Machine-learning estimates for materials that may not exist (not calculations):

ML-r²SCAN predicts that the (101) surface plane of orthorhombic LaAuAl (Pnma) has a surface energy per unit area of 0.86 J/m^2. ML-r²SCAN predicts that monoclinic BaHf2ScZnAgRh4 (Pm) has an estimated VBM–CBM gap of 0.00 eV. ML-HSE predicts that monoclinic K3SmTaCd2I8 (Cm) (remark: 4f levels left out) has an estimated VBM–CBM gap of 1.08 eV. ML-r2SCAN+rVV10 predicts that Fm-3m ScB12(111) on F-43m CdS(110) (remark: this method failed a lab check) has an interfacial work of separation of 1.41 J/m^2. ML-r2SCAN+rVV10 predicts that triclinic C14H18N4O3 (P-1) has an average electron effective mass of 7.7 m0. an ML model of a dielectric-dependent hybrid + SOC gives KTaO3/AgSb0.75Ta0.25O3, coherently strained to (001)-oriented Ba0.5Pb0.5TiO3 (remark: this method failed a lab check) a valence-band offset (KTaO3 minus AgTa0.25Sb0.75O3) of -0.63 eV. an ML model of a dielectric-dependent hybrid + SOC gives BaSn0.5Zr0.5O3/BaSnO3, coherently strained to (001)-oriented LaLuO3 (remark: this method failed a lab check) a conduction-band offset (BaSnO3 minus BaZr0.5Sn0.5O3) of -3.54 eV. ML-r²SCAN gives the V3Pd–BAs(110) interface an interface energy per unit area of 0.88 J/m^2. ML-HSE06 + SOC predicts that Sn0.125Ge0.875/Ge0.3125Si0.6875, coherently strained to (001)-oriented Ge (remark: this method failed a lab check) has a valence-band offset (Ge0.875Sn0.125 minus Si0.6875Ge0.3125) of 0.63 eV. ML-HSE gives monoclinic Zr3Ti2NbN6 (C2/m) an estimated VBM–CBM gap of 0.00 eV. ML-r²SCAN gives the Rh2Si–AlGaN2(000-1) interface an interface energy per unit area of 2.15 J/m^2. ML-GGA-PBEsol gives the (10-10) surface plane of hexagonal zirconium disilicide (P6_222) a vacuum work function of 3.56 eV. ML-r²SCAN predicts that the (20-21) surface of YbAgGe (P-62m) has a vacuum work function of 3.79 eV. ML-r²SCAN gives an YV/ZrO2 gate stack (remark: a learned potential made the glass; this method failed a lab check) a Φ_m,eff of 3.57 eV. ML-r²SCAN predicts that tetragonal Cr2ZnGe (P-4m2) has a shear modulus of 46.9 GPa. ML-r²SCAN predicts that trigonal CoRuRh2 (P-3m1) has a shear modulus of 140 GPa. ML-r2SCAN+rVV10 predicts that the (010) surface plane of orthorhombic Ru3Ge5 (Cmmm) has a surface energy per unit area of 1.53 J/m^2. ML-r2SCAN+rVV10 predicts that amorphous Zr60Y22Al18 oxynitride with 39% N (remark: a learned potential made the glass) has a formation energy relative to the pure elements of -2.81 eV atom⁻¹. ML-r2SCAN+rVV10 with HSE06 band edges gives a cubic RuS2(100)/cubic ZnAl2O4(100) stack, lattice match 2 a valence-band offset (RuS2 minus ZnAl2O4) of 2.11 eV. an ML model of a dielectric-dependent hybrid + SOC gives Ba0.5Pb0.5Zr0.25Hf0.75O3/SrTi0.25Hf0.75O3, coherently strained to (001)-oriented Ba0.5Sr0.5Zr0.5Ti0.5O3 (remark: this method failed a lab check) a valence-band offset (Ba0.5Pb0.5Zr0.25Hf0.75O3 minus SrHf0.75Ti0.25O3) of 0.76 eV. ML-r2SCAN+rVV10 predicts that a film of Sr(111) on KBr(110) (rock salt structure) (remark: this method failed a lab check) has an interfacial work of separation of 0.31 J/m^2. ML-r²SCAN gives the (100) surface plane of monoclinic BaSr5O6 (C2/m) (from the bulk band edges) an ionization potential of 3.72 eV. ML-HSE predicts that the point defect v_Zr in rhombohedral MgZrAs2Se6 (R-3m) (remark: further charges may be stable) has a (0/-1) thermodynamic transition level above the valence band edge of 0.24 eV. ML-r2SCAN+rVV10 with HSE06 band edges predicts that F-43m SiGe(110) on Pnma GeSe(100) has a valence-band offset (SiGe minus GeSe) of 0.41 eV.